Surrogate-model predictions

[ML-predicted HSE06] tetragonal SrTiO3, nearest-neighbor pair of Zr at a Ti site and Ga at a Sr site: pair binding energy for a Fermi level at the host's own trapped hole's level = 0.01 eV
[ML-HSE06] ceria (CeO2) [Fm-3m], complex of a Re atom occupying a Ce site and Se substituting for O: complex binding energy for total charge -2 = 1.06 eV
[ML-HSE06] monoclinic ZrO2 [P21/c], Hf-on-Zr substitution and Sb occupying one Zr site on neighbouring sites: binding energy (positive if they attract) (Hf_Zr(0) + Sb_Zr(+1) → Hf_Zr–Sb_Zr(+1)) = 0 eV
[ML-HSE06] beta-Si3N4 [P63/m], extra, interstitial C atom beside a C_i interstitial (remark: shallow levels aren't counted): energy of the +1/0 transition above the valence band top = 1.57 eV
[surrogate HSE06] HfO2 [Pca21], lutetium in place of one hafnium atom next to strontium in place of one hafnium atom (remark: shallow levels aren't counted): distance of the +1/0 level below the conduction band = 5.5 eV
[ML-HSE06] zinc-blende GaP, Ca occupying one Ga site paired with an interstitial Mn atom at nearest-neighbour distance (remark: shallow levels aren't counted): transition level above valence band (0/-1) = 1.71 eV
[ML-HSE06] wurtzite GaN, Ti in place of one Ga atom paired with interstitial F (remark: shallow levels aren't counted): location of ε(+1/0) above the valence band edge = 0.25 eV
[ML-HSE06] HfZrO4 [Pc], C at an interstitial site paired with a single W atom replacing Hf at nearest-neighbour distance, an ordered alloy: binding energy associated with W_Hf(-4) + C_i(-2) → W_Hf–C_i(-6) = 0.23 eV